Machine-learning estimates for possibly hypothetical materials

Calculations on Sb vacancy in Be2Sn2Sb3P (C2) with ML-DD-RSH-CAM (remark: further charges may be stable) yield a transition level above valence band (0/-1) of 0.38 eV. With ML-HSE, we obtain for N substituting for O in indium disilicate (In₂Si₂O₇) (C2/m, No. 12) (remark: further charges may be stable) a transition level above valence band (0/-1) of 2.84 eV. Calculations on N substituting for S in copper cadmium germanium sulfide (Cu₂CdGeS₄) (Pmn2₁, No. 31) with ML-r2SCAN with HSE06 band edges (remark: further charges may be stable) yield a transition level above valence band (0/-1) of 0.54 eV. Calculations on antisite S on the Al sublattice in LiAlSeS (Cc, No. 9) with ML-HSE (remark: further charges may be stable) yield a transition level above valence band (0/-1) of 1.90 eV. Calculations on a Mg-site vacancy in Mg₂NbN₃ (Cmc2₁, No. 36) with ML-r2SCAN with HSE06 band edges (remark: further charges may be stable) yield a transition level above valence band (0/-1) of 1.11 eV. With ML-r2SCAN with HSE06 band edges, we obtain for S substituting for F in LuMoO₄F (P2₁/c, No. 14) (remark: further charges may be stable) a transition level above valence band (0/-1) of 3.25 eV. With ML-r2SCAN+rVV10 with HSE06 band edges, we obtain for Zn substituting for In in Ag₂InAlSe₄ (I4̄, No. 82) (remark: further charges may be stable) a transition level above valence band (0/-1) of 0.12 eV. Calculations on antisite N on the O sublattice in sinoite (disilicon dinitride oxide) with ML-DD-RSH-CAM (remark: further charges may be stable) yield a transition level above valence band (0/-1) of 3.33 eV. With ML-r2SCAN with HSE06 band edges, we obtain for the N self-interstitial in Sc₃AlN₄ (Imm2, No. 44) (remark: further charges may be stable) a transition level above valence band (0/-1) of 1.06 eV. With ML-r2SCAN with HSE06 band edges, we obtain for N on O's site in SrMoO4 (I41/a) (remark: further charges may be stable) a transition level above valence band (0/-1) of 2.44 eV. With ML-r2SCAN with HSE06 band edges, we obtain for Mg on Sc's site in Sc4In2O9 (P-3c1) (remark: further charges may be stable) a transition level above valence band (0/-1) of 0.97 eV. With ML-HSE, we obtain for Mn substituting for Zr in SrZr(CO₃)₂ (R3̄, No. 148) (remark: further charges may be stable) a transition level above valence band (0/-1) of 1.51 eV. Calculations on the N self-interstitial in Li₃Ga₇N₈ (Pmc2₁, No. 26) with ML-HSE (remark: further charges may be stable) yield a transition level above valence band (0/-1) of 2.33 eV. Calculations on the Fe self-interstitial in CdFe₂S₃ (Fdd2, No. 43) with ML-r2SCAN with HSE06 band edges (remark: further charges may be stable) yield a transition level above valence band (0/-1) of 2.11 eV. Calculations on Ca substituting for Y in RbYS₂ (R3̄m, No. 166) with ML-r2SCAN+rVV10 with HSE06 band edges (remark: further charges may be stable) yield a transition level above valence band (0/-1) of 0.51 eV. Calculations on In on Ba's site in Ba2GaNbO6 (Fm-3m) with ML-r2SCAN with HSE06 band edges (remark: further charges may be stable) yield a transition level above valence band (0/-1) of 2.78 eV. Calculations on antisite Ag on the Bi sublattice in AgBiTeCl₂ (Cmcm, No. 63) with ML-DD-RSH-CAM (remark: further charges may be stable) yield a transition level above valence band (0/-1) of 0.03 eV. Calculations on antisite Br on the O sublattice in Zn(BrH₃)NiO₃ (C2/c, No. 15) with ML-r2SCAN+rVV10 with HSE06 band edges (remark: further charges may be stable) yield a transition level above valence band (0/-1) of 2.90 eV. Calculations on the O self-interstitial in Ba₂Sc₂O₅ (Ima2, No. 46) with ML-HSE (remark: further charges may be stable) yield a transition level above valence band (0/-1) of 1.07 eV. Calculations on B on C's site in C (Fd-3m) with ML-HSE (remark: further charges may be stable) yield a transition level above valence band (0/-1) of 0.52 eV. With ML-r2SCAN with HSE06 band edges, we obtain for the N self-interstitial in Sr₃Hf₂Ti₇N₁₄ (P4/nmm, No. 129) (remark: further charges may be stable) a transition level above valence band (0/-1) of 0.99 eV. With ML-HSE, we obtain for Co substituting for Al in Ba₃AlAs₃ (Cmce, No. 64) (remark: further charges may be stable) a transition level above valence band (0/-1) of 0.37 eV. With ML-r2SCAN with HSE06 band edges, we obtain for Ni substituting for Ga in Ga₂SiSe (I4̄2d, No. 122) (remark: further charges may be stable) a transition level above valence band (0/-1) of 0.78 eV. Calculations on Al substituting for Si in Be₂GeSiP₄ (I4̄, No. 82) with ML-r2SCAN with HSE06 band edges (remark: further charges may be stable) yield a transition level above valence band (0/-1) of 0.05 eV.